1. Tb$_{4}$Zn$_{2}$Al$_{3}$ (C2/m, No. 12): ML-r²SCAN absorptive part ε$_{2}$ of the interband dielectric function averaged from 800 to 2500 nm 34.4
2. CaLaIn2Ni2Pd10 (P-6m2): ML-r²SCAN ρ$_{0λ}$ along the best axis 18.8 ×10⁻¹⁶ Ω m²
3. LiAc2AgO4 (P4/mmm): ML-r²SCAN atomization energy per atom with SOC 5.44 eV atom⁻¹
4. Rb$_{7}$InFe$_{2}$CoCl$_{16}$ (C2, No. 5): ML-r2SCAN+U+rVV10 separation between the lowest conduction band and the next one of the same spin 0.21 eV